Crystal; Space group; Method; Vibrational free energy (100 K) [meV/atom]
trigonal AgO2; P-3m1; ML-r²SCAN+U+rVV10; 57
GeMoO5; P4/n; ML-r²SCAN+U; 77
monoclinic Ba3SrBe4F16; Cm; ML-r2SCAN meta-GGA; 58
cubic Ba4As2S; Fd-3m; ML-r²SCAN+rVV10; 9
tetragonal Al4In2Fe3Se12; P-42m; ML-r2SCAN meta-GGA; 27
cubic La8In5Fe4Sn12; Pm-3n; ML-r2SCAN meta-GGA; 12
rhombohedral Ba4NdCr3O12; R-3m; ML-r²SCAN+U; 53
orthorhombic BaPt2O5; Fmmm; ML-r2SCAN meta-GGA; 65
orthorhombic CsTmSiS4; P212121; ML-r²SCAN+rVV10; 36
tetragonal Sr8Zn2CuAs5P2; P4/nmm; ML-r2SCAN meta-GGA; 19
monoclinic IrO2Cl; Cc; ML-r2SCAN meta-GGA; 64
hexagonal Al4Ga8Te3Se9; P63mc; ML-r²SCAN+rVV10; 27
hexagonal In2TeS; P-6m2; ML-r²SCAN+rVV10; 18
LaDy2Nb3O12; Pbcn; ML-r2SCAN meta-GGA; 63
hexagonal Al3Co2Ru; P-62m; ML-r2SCAN meta-GGA; 47
Hg3SrRu2O9; C2/c; ML-r2SCAN meta-GGA; 52
Sr3TeS2; P-3m1; ML-r²SCAN+rVV10; 20
trigonal WV3O9; P31c; ML-r2SCAN meta-GGA; 73
Pd15TiO17; Pmm2; ML-r²SCAN+rVV10; 63
Ca2In2O5; Pnma; ML-r²SCAN+U; 54
tetragonal LiSrAgGeS4; I-4; ML-r2SCAN meta-GGA; 32
tetragonal Ag6TaNbS8; P-4m2; ML-r²SCAN+rVV10; 27
cubic Ba2FeSbO6; Fm-3m; ML-r²SCAN+U; 54
cubic LuPd2Tb; Fm-3m; ML-r2SCAN meta-GGA; 7
rhombohedral Bi6O8Se; R-3; ML-r2SCAN meta-GGA; 38
Yb3Al2Si2; Immm; ML-r2SCAN meta-GGA; 28
Cd2Al2O5; P-1; ML-r2SCAN meta-GGA; 70
Na2Ag4Hg3O6; Cm; ML-r2SCAN meta-GGA; 35
strontium fluorapatite (Sr5(PO4)3F); -; ML-r2SCAN meta-GGA; 75
Ba6CuNiAs2W2O19; Pmm2; ML-r²SCAN+U; 57
BaSrZnP2; Cmc21; ML-r²SCAN+rVV10; 23
Ca6In2As; Fm-3m; ML-r2SCAN meta-GGA; 16